Predictions of a model fitted to DFT for known or invented materials (not first-principles results)

- aluminum iridium selenide AlIrSe3 in R3m, no. 160, temperature: 300: ML-r²SCAN+rVV10 average lattice thermal conductivity κL at room temperature without isotope scattering (Boltzmann transport equation, r2SCAN) 28.2 W m-1 K-1
- Y6US12 in R-3, at 300 K: ML-DFT (r2SCAN) lattice thermal conductivity without isotope scattering 2.75 W m-1 K-1
- magnesium iron aluminum oxide Mg2FeAl3O8 in R-3m, no. 166, T/K = 300: ML-r²SCAN+U lattice thermal conductivity without isotope scattering 27.9 W m-1 K-1
- ThSe3 in P21/m, temperature: 300: ML-r²SCAN+rVV10 average lattice thermal conductivity κL at room temperature without isotope scattering (Boltzmann transport equation, r2SCAN) 2.86 W m-1 K-1
- ordered Mg0.75Zn0.25S in I-42m, no. 121: ML-r²SCAN+rVV10 average lattice thermal conductivity κL at room temperature without isotope scattering (Boltzmann transport equation, r2SCAN) 17.1 W m-1 K-1
- GaSiTe in P6_3mc, no. 186, temperature: 300: ML-DFT (r2SCAN) average lattice thermal conductivity κL at room temperature without isotope scattering (Boltzmann transport equation, r2SCAN) 26.6 W m-1 K-1
- BaSrGe in Pnma, temperature: 300: ML-DFT (r2SCAN) average lattice thermal conductivity κL at room temperature without isotope scattering (Boltzmann transport equation, r2SCAN) 1.00 W m-1 K-1
- RbKGa2Sb8 in C2: ML-r²SCAN+rVV10 average lattice thermal conductivity κL at room temperature without isotope scattering (Boltzmann transport equation, r2SCAN) 0.79 W m-1 K-1
- potassium magnesium germanide K2MgGe in P2_1/m, no. 11, temperature: 300: ML-DFT (r2SCAN) average lattice thermal conductivity κL at room temperature without isotope scattering (Boltzmann transport equation, r2SCAN) 1.05 W m-1 K-1
- barium hafnium nitride Ba4HfN4 in P-1, no. 2, T/K = 300: ML-DFT (r2SCAN) lattice thermal conductivity without isotope scattering 1.01 W m-1 K-1
- AlO4N in P2_1/c, no. 14, T/K = 300: ML-r²SCAN+rVV10 lattice thermal conductivity without isotope scattering 4.1 W m-1 K-1
- nickel niobium oxide NiNbO4 in Cmmm, no. 65, T/K = 300: ML-r²SCAN+U lattice thermal conductivity without isotope scattering 10.4 W m-1 K-1
- SrCr2O4 in P21/m, at 300 K: ML-r²SCAN+U lattice thermal conductivity without isotope scattering 17.9 W m-1 K-1
- CdZn3MnMg3Te8 in P2_1/m, no. 11, temperature: 300: ML-DFT (r2SCAN) average lattice thermal conductivity κL at room temperature without isotope scattering (Boltzmann transport equation, r2SCAN) 5.1 W m-1 K-1
- silver calcium indium sulfide AgCa2InS4 in I-42m, no. 121, T/K = 300: ML-DFT (r2SCAN) lattice thermal conductivity without isotope scattering 1.26 W m-1 K-1
- Li2HoYTe4 in P3m1, temperature: 300: ML-DFT (r2SCAN) average lattice thermal conductivity κL at room temperature without isotope scattering (Boltzmann transport equation, r2SCAN) 3.3 W m-1 K-1